Approximate values: calculated results with some random noise added.

Going by approximate HSE06, the migration barrier along [0 1 0] for interstitial Ag diffusion in monoclinic Ga2O3 (gallia) (C2/m, β-phase, q = +1) should be about 0.01 eV.
We report the approximate r2SCAN ΔE_m for 3D migration for P migration by the interstitial mechanism in Cu2O (Pn-3m, cuprite, charge -1) (remark: 1 of the search's elastic bands or relaxations gave no result, which could hide a lower path; In r2SCAN the search met a form with two or more host atoms on other elements' sites, 1.6 eV under the path's top; The lowest form's or the saddle's largest moves, in the smaller cell and then in HSE06, add up to over 0.8 Å, so HSE06's value is less sure) as 1.51 eV.
System: Y migration by the vacancy mechanism in BAs (F-43m, zinc-blende, on B's site, paired with a vacancy of B, charge -3) (remark: In r2SCAN the search met a form with two or more host atoms on other elements' sites, 1.8 eV under the path's top); functional: approximate HSE06; ΔE_m for 3D migration: about 3.27 eV.
The approximate HSE06 data give the migration barrier along [0 0 1] for interstitial S diffusion in orthorhombic HfO2 (hafnium dioxide) (Pca21, polar orthorhombic, q = +2) as about 1.20 eV.
For v_{Si}-mediated P_{Si} diffusion in hexagonal SiC (carborundum) (P63mc, 4H, q = +1) (remark: The program warned of excitonic_instability at the lowest form or on the highest hop, so an electronic state may not be the lowest; At the highest saddle the closed shell isn't the lowest electronic state; If the spin changes on the way, to 2 unpaired electrons, the barrier in r2SCAN could be as low as 5.53 eV; If the spin changes on the way, to 2 unpaired electrons, the barrier in HSE06 could be as low as 6.24 eV), the migration barrier within the (0 0 1) plane at the approximate r2SCAN level of theory is about 6.00 eV.
The approximate r2SCAN number for the ΔE_m for 3D migration of interstitial In diffusion in cubic ZnS (zinc(II) sulfide) (F-43m, zinc-blende, q = +3) (remark: In r2SCAN a form with the displaced host atom further from the guest, or the host further rearranged, lies up to 0.3 eV below the lowest compact form) is 1.51 eV.
[approximate r2SCAN] The ΔE_m for 3D migration for v_{Au}-mediated Re_{Au} diffusion in cubic Au (gold) (Fm-3m, fcc) is 1.8 eV.
For the ΔE_m for 3D migration for v_{Pt}-mediated Mg_{Pt} diffusion in cubic Pt (platinum) (Fm-3m, fcc), the approximate r2SCAN value is about 1.2 eV.
The table lists the approximate HSE06 ΔE_m for 3D migration for interstitial W diffusion in cubic Ge (germanium) (Fd-3m, diamond-cubic, q = 0) (remark: At the highest saddle the closed shell isn't the lowest electronic state; If the spin changes on the way, to 2 unpaired electrons, the barrier in r2SCAN in the smaller cell could be as low as 0.76 eV; If the spin changes on the way, to 4 unpaired electrons, the barrier in r2SCAN in the smaller cell could be as low as 0.84 eV) as about 1.56 eV.
With exchange and correlation described by approximate r2SCAN, the migration barrier within the (0 0 1) plane for interstitial O diffusion in hexagonal Co (cobalt metal) (P63/mmc, hcp) is about 0.8 eV.
For interstitial Mn diffusion in cubic ZnSe (zinc(II) selenide) (F-43m, zinc-blende, q = +2, unpaired electrons: 5), the ΔE_m for 3D migration expected from approximate HSE06 is about 0.8 eV.
